Rough figures, taken from calculations and perturbed at random

We ran approximate HSE06 on a vacant Ca site paired with one Na atom in place of a host Ca atom at nearest-neighbour distance in CaF2 (Fm-3m) (remark: Na_Ca–v_Ca(-3) may not be converged) and found that its binding energy (positive if they attract) (Fermi level at mid-gap) is -0.93 eV.

When a missing O atom beside a C atom occupying an O site in beta-Ga2O3 (C2/m) is calculated with approximate HSE06, the binding energy when E_F lies at mid-gap is -0.16 eV.

When the N monovacancy next to an extra H atom between lattice sites in wurtzite AlN (P63mc) is calculated with approximate HSE06, the binding energy (positive if they attract) (v_N(0) + H_i(-1) → v_N–H_i(-1)) is 0.74 eV.

We ran approximate HSE06 on Cd on Ga's site next to O on P's site in zinc-blende GaP (F-43m) and found that its binding energy, neutral complex from neutral partners is 2.93 eV.

We ran approximate HSE06 on the Cd_Ga-P_N pair in wurtzite GaN (remark: Cd_Ga–P_N(+4) can rearrange into a lower defect; Cd_Ga–P_N(+4) may not be converged; Cd_Ga–P_N can rearrange into a lower defect) and found that its binding energy (positive if they attract) (Cd_Ga(+1) + P_N(+1) + 2 h⁺ → Cd_Ga–P_N(+4)) is 2.19 eV.

When a vacancy left by a missing Al atom in the first coordination shell of Hf on the Al sublattice in rhombohedral LaAlO3 is calculated with approximate HSE06 (remark: the host may rearrange around Hf_Al–v_Al(+1)), the charge-conserving binding energy for Hf_Al(+1) + v_Al(0) → Hf_Al–v_Al(+1) is -0.18 eV.

We ran approximate HSE06 on the nearest-neighbour pair of an empty Zn lattice site and a single Te vacancy in ZnTe (F-43m) (remark: v_Te can rearrange into a lower defect) and found that its charge-neutral pair binding energy is 3.52 eV.

We ran approximate HSE06 on F occupying one O site in the first coordination shell of the Ge monovacancy in rutile GeO2 (remark: F_O–v_Ge can rearrange into a lower defect; v_Ge(-4) may not be converged; v_Ge can rearrange into a lower defect) and found that its stabilization energy of the pair in F_O(+1) + v_Ge(-4) → F_O–v_Ge(-3) is 2.35 eV.

When a vacant oxygen site beside an oxygen vacancy in HfZrO4 (Pc) (an ordered alloy) is calculated with approximate HSE06, the binding energy for v_O(+2) + v_O(+2) → v_O–v_O(+4) is -0.38 eV.

We ran approximate HSE06 on one Y atom in place of a host Hf atom and substitutional Al on the Hf site on neighbouring sites in ferroelectric orthorhombic HfO2 and found that its pair binding energy at total charge -2 is -0.12 eV.

When the Te_As-Te_As complex in cubic AlAs is calculated with approximate HSE06 (remark: the host may rearrange around Te_As–Te_As(0)), the binding energy (attraction positive) for Te_As(+1) + Te_As(+1) + 2 e⁻ → Te_As–Te_As(0) is 0.17 eV.

When the Al_Si-P_Si pair in 3C-SiC (F-43m) is calculated with approximate HSE06 (remark: Al_Si(0) may not be converged), the neutral complex dissociation energy is 2.45 eV.

We ran approximate HSE06 on a complex of the H_i defect and P occupying one Si site at nearest-neighbour separation in zircon, ZrSiO4 and found that its energy gain upon P_Si(+1) + H_i(-1) → P_Si–H_i(0) is 0.66 eV.

We ran approximate HSE06 on Na on the Sr site next to Nb on the Ti site in tetragonal SrTiO3 (remark: sensitive to the host's soft mode; the perfect host can distort, which the reference lacks) and found that its Fermi-level-dependent binding energy at the conduction band's bottom is -0.18 eV.

When Al on Y's site next to Ca on Y's site in bixbyite Y2O3 is calculated with approximate HSE06, the charge-conserving binding energy for Al_Y(+1) + Ca_Y(-1) → Al_Y–Ca_Y(0) is 0.44 eV.

We ran approximate HSE06 on Cl on the S site paired with substitutional Cl on the S sublattice in bulk 2H-MoS2 and found that its binding energy associated with Cl_S(0) + Cl_S(0) → Cl_S–Cl_S(0) is 0.24 eV.